Machine-learning estimates, not calculations

estimated HSE06 predicts that a complex of a single Co interstitial and B substituting for In at nearest-neighbour separation in zinc-blende InP has a neutral binding energy of 0.22 eV. ML-predicted HSE06 predicts that a nearest-neighbor pair of P at an O site and N in place of one O atom in wurtzite ZnO has a binding energy, neutral complex from neutral partners of 1.09 eV. ML-estimated HSE06 gives substitutional As on the N sublattice paired with Lu on the Al site in wurtzite AlN (P63mc) a binding energy of the pair in charge state +2 of 0.51 eV. ML-HSE06 gives the nearest-neighbour configuration of one Sn atom in place of a host Ga atom and a single As atom replacing Ga in crystalline InGaZnO4, with Ga and Zn ordered in rows (remark: shallow levels aren't counted) a transition level above valence band (+3/+1) of 2.33 eV.